Task: estimate the ML-r2SCAN meta-GGA result for the (011) facet of K2VSbSe2Te3 in P21/m.
Answer: H adsorption energy (r2SCAN) 0.08 eV